# A fitted model's guesses for materials that may not exist

Compound  Symmetry  Case  Functional  Remark  ΔHf of the defect at EF = E_VBM + Eg/2 in its most favorable growth limit [eV]
C11H13NO3  P2_1  C(i) defect  an ML model of the study of a defect (r2SCAN, against HSE06's band edges)  further charges may be stable  3.2